Estimates, from a fitted model

Columns: ML-estimated thermal conductivity κ [W/(m K)]; ML-estimated characteristic Debye temperature [kelvins]; ML-estimated atomic volume Ω [Å³]
Ba0.78Pb0.22S is 0.99 220 30.7
CsLiSe is 1.00 190 29.4
NdOSbSe2 is 1.47 210 23.0
Ru2TiO6 is 10.9 590 10.51
Cs3Bi2Br2Cl7 is 0.253 140 34.6
Al3Si4 is 11.5 520 18.54
Ag2CaGeSe4 is 0.485 170 24.6
CuZn4Sr is 35.3 280 18.73
Bi2K3I6Cl3 is 0.276 130 39.1
NbCu3Se0.06S3.94 is 3.84 290 20.4
IrCo2 is 66 410 12.24
Zn0.8Be0.2Se is 5.0 290 21.4
ZnAl1.96Cr0.04O4 is 10.2 750 9.52
AlCu0.55Ag0.4Se0.6S1.4 is 0.94 300 20.3
Ru2O3 is 26.0 530 10.34
HfP2Se6 is 1.84 150 27.3
Yb0.1Sc0.9AuO3 is 4.59 370 12.10
Si3As4Pt is 6.5 350 19.83
CrNb3O6 is 3.10 520 11.43
TaAlFe2 is 19.2 520 12.90
Na3Co2Si3Te5 is 1.20 190 25.6
Ta2PdO6 is 7.0 430 11.83
CoSbAsS4 is 1.21 230 21.1
Na4Hf5O12 (P3) is 3.27 430 12.85
tetragonal Ni2CeP2 (#139) is 10.2 380 14.93
ZnK4Sb2 is 1.21 150 41.9
cubic IrLaSb (#216) is 3.73 220 23.9
Sr2SiSe4 is 0.94 210 28.0
Cd2C0.5Si0.5 is 4.08 260 18.47
ZrSe5 is 2.14 170 25.7
Zr1.12Ir0.98Sb0.63P0.27 is 5.6 290 18.83
ReIn2 is 10.3 260 21.3